ML-r2SCAN+rVV10 predicts that PtAuInTe3 in Cmcm, No. 63 has an imaginary part of the interband dielectric function at 5 eV of 6.64.

ML-r2SCAN with HSE06 band edges predicts that C_In in In2CS in P-4m2, No. 115 (remark: further charges may be stable) has a (+1/0) charge transition level below the CBM of 0.03 eV.

ML-r2SCAN predicts that MgSc5Al2Ga in P-6, No. 174 has an imaginary part of the interband dielectric function at 5 eV of 8.17.

ML-r2SCAN+rVV10 gives NbIr3(100) on an InSe(0001) [P-6m2] substrate a shortest film–substrate distance of 2.48 Å.

ML-r2SCAN gives Pt3Au8 in C2/m, No. 12 a hyperbolic bandwidth of 0.000 eV.

ML-r2SCAN+rVV10 shifted to the HSE06 gap predicts that C32H30Al2N6S6 in P-1 has a real part of the complex refractive index at 589 nm of 2.02.

ML-r2SCAN gives Ta7Fe16Pt10W in I-4m2 a T_vis of a 10 nm film of 17.4 %.

ML-r2SCAN gives Y2Mn2Fe14PIr3 in C2/c an imaginary part of the interband dielectric function at 3 eV of 15.4.

ML-r2SCAN gives bismuth niobate (BiNbO4) in I4_1/a, No. 88 (T = 300 K) a phonon frequency below which 90% of the heat is carried of 413 cm-1.

ML-r2SCAN gives AgAlGe2O6 in C2/c, No. 15 a density of states effective mass for electrons of 0.44 m₀.

ML-r2SCAN predicts that K2BeH4 in Pnma, No. 62 has an estimated hydrostatic deformation potential of the lowest direct gap (dE/d ln V) of -0.76 eV.

ML-r2SCAN predicts that Li2AgAu in Fm-3m, No. 225 has a density of states at the Fermi level of 0.262 per eV per atom.

ML-HSE06 gives Li2O2 in P-6m2 a reflectivity below the band gap of 0.0553.

ML-HSE06 predicts that C16H6O10Si2 in I4_122, No. 98 has an estimated band gap including spin-orbit coupling of 4.09 eV.

ML-r2SCAN shifted to the HSE06 gap predicts that CsInOsH6 in Cm has a direct absorption coefficient at 589 nm of 0.0 per μm.

ML-HSE06 predicts that In_Cd in KCdSb in P4/nmm, No. 129 (remark: further charges may be stable) has a (+1/0) charge transition level below the CBM of 0.01 eV.

ML-r2SCAN gives ScZrCoIr in F-43m an imaginary part of the interband dielectric function at 1.5 eV of 15.8.

ML-r2SCAN gives Li2SbPS4 in Cm, No. 8 a hole density-of-states effective mass of 1.78 m₀.

ML-r2SCAN predicts that IrNbCu2Al2 in Amm2, No. 38 has a real part ε1 of the complex permittivity for 633 nm light of 1.3.

ML-r2SCAN+rVV10 gives C8H16HgCdN12S8 in I-4, No. 82 an estimated dE_g/d ln V of 0.14 eV.

ML-r2SCAN predicts that Ta3Zr2N2 in P-6m2, No. 187 has a mass per unit volume of 11.8 g/cm3.

ML-r2SCAN+rVV10 predicts that Mo2C(101) on a Pd2Si(0001) substrate has a work function difference (Mo2C minus Pd2Si) of -0.50 eV.

ML-r2SCAN+rVV10 gives Li2CdSiTe3Se in P1 (at 300 K) a median velocity of the phonons responsible for heat conduction of 1.60 km s⁻¹.

ML-r2SCAN+rVV10 gives Cs4Be(P2S6)2 in C2/c, No. 15 a θD of 166 K.